According to ML-r2SCAN, non-crystalline Ge₂₆Sb₇Te₆₇ (remark: a learned potential made the glass) has an εs of 31.9.